Output of a DFT surrogate for possibly hypothetical materials (not simulated directly):

## BeHf6N4 (Cm), (010) surface
ML-r2SCAN meta-GGA results
work function: 3.30 eV

## Heusler Fe2VGa (100)
ML-r2SCAN meta-GGA results
work function: 3.98 eV

## Sc5Ta3Nb2Si4C2 (C2/m), (100) surface
ML-r2SCAN meta-GGA results
work function: 3.60 eV

## Ru13Ge2 (110) (P-1, No. 2)
ML-r2SCAN meta-GGA results
work function: 4.65 eV

## LaPdBN (001) (P4/nmm, No. 129)
ML-r2SCAN meta-GGA results
work function: 2.01 eV

## ErCd2S3 (10-12) (P-3m1, No. 164)
ML-r2SCAN meta-GGA results
work function: 3.34 eV

## Nb4TeSe2 (R-3m), (20-25) surface
ML-optB88-vdW results
work function: 3.86 eV

## BeTe2 (103) (I4_1/amd, No. 141)
ML-r2SCAN meta-GGA results
work function: 5.02 eV

## ZrRhPdGa (I-4m2), (107) surface
ML-r2SCAN meta-GGA results
work function: 4.13 eV

## Tc4Rh3Cu (I4/mmm), (100) surface
ML-r2SCAN meta-GGA results
work function: 4.80 eV

## Sr3Au4Al2 (11-2) (C2/m, No. 12)
ML-r2SCAN meta-GGA results
work function: 3.17 eV

## Ca2Al6SnPt6Au3 (100) (P4/mmm, No. 123)
ML-r2SCAN meta-GGA results
work function: 4.18 eV